Approximate values from a learned model

SnCrCsSe$_4$ (space group Pm) / ML-r2SCAN+rVV10 / density ρ: 5.0 g/cm^3
Sn4O(PO4)2 (space group Fd-3m) / ML-r2SCAN+SOC / hole-band spin splitting: 0.0 meV
GaKSe (space group Cmcm) / ML-HSE06 / normal-incidence reflectance below the band gap: 0.21
InZnBa$_6$ (space group I4/mmm) / ML-r2SCAN / ρ × λ (worst axis): 104 ×10⁻¹⁶ Ω m²
RaClF (space group P4/nmm), for T = 300 K / ML-r2SCAN / lattice thermal conductivity: 2.9 W/(m·K)
Ru$_2$TiV (space group Pmc2$_1$) / ML-r2SCAN / imaginary dielectric function ε$_2$ (interband only) at 0.5 eV: 47
IrCaO$_4$ (space group I4$_1$md) / ML-r2SCAN / Young's modulus E: 128 GPa
Al$_2$Ga$_4$Sr$_3$ (space group Pc) / ML-r2SCAN / Young's modulus E: 78 GPa
Al$_2$CdSiAs$_4$ (space group I-42m) / ML-r2SCAN+rVV10 and r2SCAN / hole polaron stabilization energy: 9 meV
AuAgSc$_3$MgLa (space group Pm) / ML-r2SCAN / ħω of the lowest plasmon: 12 eV
Ag$_{21}$Al$_2$Nb (space group Fm-3m) / ML-r2SCAN / avg. Im ε$_{inter}$ for λ from 800 to 2500 nm: 61
Cu2PdTe6 (space group P-31m) / ML-HSE06 / predicted band gap with SOC: 0.0 eV
MgZn11Al (space group C2/m) / ML-r2SCAN / minimum unscreened plasma frequency: 5.9 eV
Y2Hf9BeC3N6 (space group P-6) / ML-r2SCAN / E$_{coh}$: 7.2 eV/atom
BaMgF6 (space group C2/m) / ML-r2SCAN / longitudinal wave velocity: 4.4 km s⁻¹
SnK$_2$F$_6$(101) surface (space group P4/mnc) / ML-r2SCAN+rVV10 / predicted surface band gap: 6.1 eV